{"formula": "Sr2Mg2AlCu2Ni2", "sg": "F-43m", "case": "neutral Mg vacancy, Mg-rich", "xc": "ML-DFT-r2SCAN", "defect formation energy [eV]": 0.8}
{"formula": "SrAl2ThO6", "sg": "I-42m", "case": "neutral vacancy on the Sr sublattice (VSr), at the Sr-rich extreme", "xc": "ML-DFT-r2SCAN", "defect formation energy [eV]": 9.8}
{"formula": "Bi17As2", "sg": "R3", "case": "neutral vacancy on the As sublattice (VAs), at the As-rich extreme", "xc": "ML-r²SCAN+rVV10", "defect formation energy [eV]": 0.9}
{"formula": "CaCuGa", "sg": "P-62m", "case": "neutral vacancy on the Cu sublattice (VCu), at the Cu-rich extreme", "xc": "ML-DFT-r2SCAN", "defect formation energy [eV]": 0.6}
{"formula": "YSO3", "sg": "Pnma", "case": "neutral O vacancy, O-rich", "xc": "ML-r²SCAN+U", "defect formation energy [eV]": 4.0}
{"formula": "TiZn14Fe", "sg": "I4/mmm", "case": "neutral vacancy on the Zn sublattice (VZn), at the Zn-rich extreme", "xc": "ML-DFT-r2SCAN", "defect formation energy [eV]": 0.3}
{"formula": "Na3Zn5In2AsS11", "sg": "I-4m2", "case": "neutral vacancy on the S sublattice (VS), at the S-rich extreme", "xc": "ML-r²SCAN+rVV10", "defect formation energy [eV]": 1.6}
{"formula": "Ta2IrO6", "sg": "P4_2/mnm", "case": "neutral vacancy on the Ta sublattice (VTa), at the Ta-rich extreme", "xc": "ML-r²SCAN+U", "defect formation energy [eV]": 4.1}